# Neural-network predictions for known or invented materials

According to ML-DFT (r2SCAN), Nb$_{8}$W$_{2}$V (C2/m) has an elastic constant C$_{12}$ of 147 GPa.

At the ML-DFT (r2SCAN) level, Mg3BeO4 (Pmn21) shows a largest longitudinal component of the piezoelectric stress tensor in any direction of 1.71 C/m².